monoclinic Al2FeO6Sn2 (space group C2/m, #12) by ML-r2SCAN+U+rVV10 shifted to the HSE06 gap -> Δn at 589 nm 0.5
orthorhombic Br7Li3SiSr3Tl2 (space group Pnma, #62) by ML-r2SCAN+rVV10 shifted to the HSE06 gap -> predicted energy difference ΔE (absorption onset minus band gap) 0.21 eV
RaCrTe2F (space group Pna21) by ML-DFT-r2SCAN -> Debye temperature from the first moment of the phonon density of states 265 K
monoclinic Cd4I2PSb (space group Pc, #7) by ML-r2SCAN+rVV10 shifted to the HSE06 gap -> Δn at 589 nm 0.14